cubic Pd₃Sn(111)/trigonal BaMg₂Sb₂(101̄1), lattice match 3 by ML-r2SCAN+rVV10 with HSE06 band edges (remark: this method failed a lab check) => ΦBn 0.50 eV
In₅O₁₂Sc₃ in #221, T/K = 300 by ML-r2SCAN => isotopically pure lattice thermal conductivity 2.34 W/(m K)
amorphous Si88W12 oxide by ML-r2SCAN+rVV10 (remark: a learned potential made the glass) => mass density (ρ) 2.79 g/cm³
amorphous Hf₀.₆₂Si₀.₂₂Al₀.₁₁Zr₀.₀₅Ox by ML-r2SCAN with HSE06's shift (remark: a learned potential made the glass; this method failed a lab check) => predicted Tauc optical gap 5.65 eV
CdSe in #186, Snᵢ defect by an ML model of the study of a defect (r2SCAN, against HSE06's band edges) (remark: further charges may be stable) => mid-gap defect formation energy in the most favourable chemical-potential limit 1.68 eV
orthorhombic Cu₂GeTe₃(010)/cubic TiC(100) interface, lattice match 2 by ML-r2SCAN+rVV10 (remark: this method failed a lab check) => work of separation 0.78 J/m²
Ca3Sr2Si2N6 in C2/c by ML-r2SCAN => predicted E_gap 2.49 eV
bilayer Sn3S2 by ML-r2SCAN+rVV10 (remark: this method failed a lab check) => work of separation 0.418 J/m²
Ag₂PPd₂ in #43, (131) face by ML-r2SCAN => surface energy per unit area 1.00 J/m²
NbS₃ in #14, F_S defect by ML-r2SCAN+rVV10 with HSE06 band edges (remark: further charges may be stable) => (0/-) acceptor level above the valence band 0.72 eV
bilayer of FeOCl by ML-r2SCAN+rVV10 (remark: this method failed a lab check) => work of separation 0.222 J/m²
Ca5Sn2As6 in Pbam, Li on Ca's site by ML-HSE06 (remark: further charges may be stable) => (0/-) acceptor level above the valence band 0.01 eV
amorphous La₀.₄₅Hf₀.₂₈Sr₀.₁₆Si₀.₁₁Ox by ML-r2SCAN with HSE06's shift (remark: a learned potential made the glass; this method failed a lab check) => predicted Tauc optical gap 5.42 eV
Au₅Rh₂ in #15, (100) face by an ML model of the study of adsorption in HSE06+D4 (starting from r2SCAN's structures) => H* adsorption energy ΔE_ads (hybrid DFT, HSE06+D4) -0.28 eV
monoclinic Y₂GeO₅(101̄)/trigonal Li₂ZrF₆(101̄1) interface, lattice match 4 by ML-r2SCAN+rVV10 (remark: this method failed a lab check) => work of separation 0.96 J/m²
YAl2 in Cccm by ML-r2SCAN => K0 78 GPa
Bi5Te in C2/m by ML-r2SCAN => plasma frequency 5.97 eV
La0.5Bi0.5GaO3/BaHf0.75Sn0.25O3 on PbZrO3(001) by an ML model of a dielectric-dependent hybrid + SOC (remark: this method failed a lab check) => valence band lineup (first layer measured from the second layer) 0.96 eV
Ni₃Cu/a-Al₂O₃ interface by ML-r2SCAN (remark: a learned potential made the glass) => unrelaxed work of separation 1.44 J/m²
Pd₆Ti₅Zn in #71, (013) face by ML-r2SCAN => surface energy per unit area 1.76 J/m²
LiCdIn7Ni in I-4 by ML-r2SCAN => predicted E_gap 0.00 eV
amorphous Al-La-O-N (cation ratio Al:La = 83:17, N/(N+O) = 0.28) by ML-r2SCAN with HSE06's shift (remark: a learned potential made the glass; this method failed a lab check) => predicted Tauc optical gap 4.70 eV
Ge₂In₄O₂₅Sc₆Si₃ in #149, T/K = 300 by ML-r2SCAN => isotopically pure lattice thermal conductivity 4.1 W/(m K)
Cu2ZnNiO5 in C2/m by ML-r2SCAN+U => predicted E_gap 0.12 eV